Machine-learning estimates, not calculations

crystal, case, theory, remark, (1+/0) CTL above the VBM [eV]
m-hafnium dioxide, La_{Hf}–Cu_{Hf} complex, ML-predicted hybrid DFT (HSE06), shallow levels aren't counted, 0.4